A fitted model's guesses for materials that may not exist (not first-principles results)

ML-r²SCAN+rVV10 predicts that the cubic PbS(100)/hexagonal SrP(101̄0) interface (remark: this method failed a lab check) has a work per unit area to separate the interface into two free surfaces of 0.98 J m⁻².
ML-r²SCAN+rVV10 predicts that P63/mmc Sm(0001) on Pm-3m SrTiO3(100) (remark: this method failed a lab check) has a work per unit area to separate the interface into two free surfaces of 2.69 J m⁻².
ML-r²SCAN+rVV10 gives the tetragonal TaO₂(110)/monoclinic SrNb₂O₆(010) interface (remark: this method failed a lab check) a work per unit area to separate the interface into two free surfaces of 1.57 J m⁻².
ML-r²SCAN+rVV10 gives the δ-Ni₂Si(001)/orthorhombic Ag₂BaSnSe₄(010) interface (remark: this method failed a lab check) a work per unit area to separate the interface into two free surfaces of 1.49 J m⁻².
ML-r²SCAN+rVV10 gives Pm-3m PdCu3(100) on Im-3m Li(111), fit 2 (remark: this method failed a lab check) a work per unit area to separate the interface into two free surfaces of 2.57 J m⁻².
ML-r²SCAN+rVV10 gives the tetragonal Hf₂Ge(112)/hexagonal C(0001) interface (remark: this method failed a lab check) a work per unit area to separate the interface into two free surfaces of 0.91 J m⁻².
ML-r²SCAN+rVV10 gives the hexagonal Si₃N₄(0001)/orthorhombic Rb₂S₃(110) interface (remark: this method failed a lab check) a work per unit area to separate the interface into two free surfaces of 1.08 J m⁻².
ML-r²SCAN+rVV10 gives the cubic NbC(100)/rhombohedral LaCuO₂(112̄0) interface, coincidence cell 3 (remark: this method failed a lab check) a work per unit area to separate the interface into two free surfaces of 1.06 J m⁻².
ML-r²SCAN+rVV10 predicts that the tetragonal TiAl(101)/tetragonal Sr₄As₂O(001) interface (remark: this method failed a lab check) has a work per unit area to separate the interface into two free surfaces of 1.11 J m⁻².
ML-r²SCAN+rVV10 gives Pm-3m RuAl(100) on Fm-3m BaS(100) (remark: this method failed a lab check) a work per unit area to separate the interface into two free surfaces of 1.76 J m⁻².
ML-r²SCAN+rVV10 gives the cubic PtAl(100)/orthorhombic Ni₃B(011) interface (remark: this method failed a lab check) a work per unit area to separate the interface into two free surfaces of 3.73 J m⁻².
ML-r²SCAN+rVV10 predicts that the bcc Ta(111)/monoclinic As₂Te₃(001) interface (remark: this method failed a lab check) has a work per unit area to separate the interface into two free surfaces of 3.70 J m⁻².
ML-r²SCAN+rVV10 predicts that the orthorhombic Sb₂S₃(100)/cubic RuSi(100) interface (remark: this method failed a lab check) has a work per unit area to separate the interface into two free surfaces of 1.32 J m⁻².
ML-r²SCAN+rVV10 gives P63/mmc WS2(0001) on Pca21 HfO2(100) (remark: this method failed a lab check) a work per unit area to separate the interface into two free surfaces of 0.38 J m⁻².
ML-r²SCAN+rVV10 gives the hexagonal ZrB₂(0001)/α-BaCu₂S₂(100) interface (remark: this method failed a lab check) a work per unit area to separate the interface into two free surfaces of 3.17 J m⁻².
ML-r²SCAN+rVV10 predicts that P63/mmc InSe(0001) on P63mc NiS(10-10) (remark: this method failed a lab check) has a work per unit area to separate the interface into two free surfaces of 0.31 J m⁻².